Crystal & Space group & Method & Result \\
\hline
(001) Y$_2$RuZn surface & Pmma & ML-DFT (PBEsol) & work function φ 3.41 eV \\
Mg3SiPN5 & P63mc & ML-HSE06 hybrid DFT & predicted E$_g$ 3.22 eV \\